Ca2PtW (Amm2) | ML-DFT-r2SCAN | wavelength at the reflectance minimum 501 nm
ordered Zr0.8Hf0.2Pt (No. 164) | ML-DFT-r2SCAN | wavelength at the reflectance minimum 393 nm
CoSi2Ir3Pd2Au (P4mm) | ML-DFT-r2SCAN | wavelength at the reflectance minimum 480 nm
Y3CuSi4PdAu3 (C2/m) | ML-DFT-r2SCAN | wavelength at the reflectance minimum 539 nm
ScCo2SiB (I4mm) | ML-DFT-r2SCAN | wavelength at the reflectance minimum 442 nm
CaRuB (No. 129) | ML-r²SCAN+rVV10 | wavelength at the reflectance minimum 529 nm
CaMgCuSn2 (Pm) | ML-DFT-r2SCAN | wavelength at the reflectance minimum 580 nm
ordered Hg0.25Cd0.75O (No. 221) | ML-DFT-r2SCAN | wavelength at the reflectance minimum 512 nm
MoZr3Ru4 (Pmmm) | ML-DFT-r2SCAN | wavelength at the reflectance minimum 538 nm
ZrCr3Fe14Ru2 (No. 8) | ML-DFT-r2SCAN | wavelength at the reflectance minimum 470 nm
BaLaZn2Sb2 (No. 164) | ML-r²SCAN+rVV10 | wavelength at the reflectance minimum 475 nm
Hf7Fe8Co3Rh2 (No. 44) | ML-DFT-r2SCAN | wavelength at the reflectance minimum 468 nm
SnLaS2 (No. 194) | ML-r²SCAN+rVV10 | wavelength at the reflectance minimum 583 nm
Ra3In4Bi4 (Immm) | ML-r²SCAN+rVV10 | wavelength at the reflectance minimum 605 nm
Mg3SnBiPd (No. 25) | ML-DFT-r2SCAN | wavelength at the reflectance minimum 530 nm
TiTa3N6 (Ia-3) | ML-DFT-r2SCAN | wavelength at the reflectance minimum 649 nm